Properties predicted by machine learning for possibly hypothetical materials:

With ML-r²SCAN with HSE06 band edges, we obtain for LaZn4 on Si(110), with segregated Ba (remark: this method failed a lab check) an n-SBH of 0.49 eV. With ML-r²SCAN, we obtain for H4 Hf2 K1 O6 P1 [P2$_1$, monoclinic] a static dielectric constant of 10.1. Calculations on intermetallic HfTi$_2$Zn$_3$ [P-3m1, trigonal] with ML-r²SCAN yield a bulk modulus B$_0$ of 121 GPa. With ML-PBEsol, we obtain for calcium gallium copper silicide (Ca$_2$Ga$_3$Cu$_{11}$Si$_2$) [P3m1, trigonal] a formation energy per atom of -0.22 eV/atom. With ML-r²SCAN, we obtain for As1 Ca2 P1 Rh2 [Pmc2$_1$, orthorhombic] a modulus of rigidity of 40.3 GPa. With ML-r²SCAN+rVV10, we obtain for the (1 0 0) surface of thorium osmium silicide (Th$_2$OsSi) [P2$_1$/m, monoclinic] a vacuum work function of 3.07 eV. Calculations on largely disordered BeZr on amorphous Al2O3 with ML-r²SCAN (remark: a learned potential made the glass) yield a work per unit area to separate the interface without relaxation of 3.91 J/m2. With ML-r²SCAN, we obtain for AgNb2F11 [Ibam] a m$_h$* of 22.1 m0. With ML-r²SCAN+rVV10, we obtain for bilayer BiBr3 (remark: this method failed a lab check) a work of separation of 0.179 J/m2. Calculations on the (1 1 0) surface of niobium tantalum carbide (Nb$_4$TaC$_4$) [I4/m, tetragonal] with ML-r²SCAN yield a vacuum work function of 3.17 eV. With ML-GW (G0W0 from HSE06), we obtain for K2BeSnO4 [I-42m] a predicted band gap E$_g$ of 5.83 eV. Calculations on La4Y2Zr4Ga15Ag8 [I-4] with ML-r²SCAN yield a predicted band gap E$_g$ of 0.00 eV. With ML-r²SCAN+rVV10, we obtain for H5 Li1 O6 Sr4 [P2$_1$, monoclinic] (remark: without LO-TO splitting) a highest Γ-point phonon frequency of 3478 cm-1. With an ML model of the study of a defect (r²SCAN, against HSE06's band edges), we obtain for As on S's site in Ga2S3 [P63cm] (remark: further charges may be stable) a defect formation energy for a midgap Fermi level, minimized over the allowed atomic chemical potentials of 0.79 eV. Calculations on PrNbO$_4$(110) [C2/c]/ZnO$_2$H$_2$(101) [P2$_1$2$_1$2$_1$] with ML-r²SCAN+rVV10 (remark: this method failed a lab check) yield a work of separation of 1.32 J/m2. With ML-r²SCAN, we obtain for the (130) surface of Sc6Co2Cu [Immm] a specific surface energy of 1.45 J/m2. With ML-r²SCAN, we obtain for the (10-17) surface of Ca2(N3)Br [R-3m] an IP of 3.96 eV. With ML-r²SCAN+rVV10, we obtain for Gd1 Ge1 I2 La1 [I2$_1$3, cubic] a predicted band gap E$_g$ of 0.46 eV. With ML-r²SCAN+rVV10 with HSE06 band edges, we obtain for Ho(10-10) [P6$_3$/mmc]/CaF$_2$(111) [Fm-3m], fit 4 (remark: this method failed a lab check; 4f levels left out) an n-SBH of 1.77 eV. Calculations on As3 Ba3 Ga5 Ir4 Pt2 Sr2(1 0 1) surface [P-42m, tetragonal] with an ML model of the study of adsorption in HSE06 (starting from r²SCAN's structures) yield a CH$_3$ adsorption energy (HSE06) of 0.42 eV. With ML-r²SCAN+rVV10, we obtain for As$_{41}$Se$_{37}$Te$_{15}$Sn$_7$ glass (remark: a learned potential made the glass) an elastic modulus (E) of 18.3 GPa. Calculations on H10 N6 S2 [P2$_1$/c, monoclinic] with ML-HSE06 yield a predicted band gap E$_g$ of 4.84 eV. Calculations on calcium mercury fluoride (CaHg$_4$F$_{12}$) [I4/mmm, tetragonal] with ML-r²SCAN yield a predicted band gap E$_g$ of 0.00 eV. Calculations on Ge2 Mg1 O4 [I4$_1$/a, tetragonal] with ML-HSE06 yield a predicted band gap E$_g$ of 3.56 eV.